Estimates, from a fitted model

Columns: ML-estimated melting point [K]; ML-estimated Debye temperature θ_D [kelvins]; ML-estimated formation energy [eV/atom]; ML-estimated Young's modulus [GPa]; ML-estimated H_V [GPa]
LaFe, 1100, 187, 0.02, 48.2, 2.03
ZrI4, 710, 113, -1.0, 17.2, 0.78
Sr3Se4, 1500, 226, -1.9, 56, 1.90
K2C2S7, 550, 204, -0.46, 16.7, 0.80
AlSe (P-6m2), 1400, 242, -1.0, 45.2, 1.82
PbLa, 1700, 176, -0.74, 66, 1.38
Zr3Ge2, 2500, 380, -0.9, 204, 7.7
Cs2Fe2BrF11, 670, 207, -2.3, 29.6, 1.65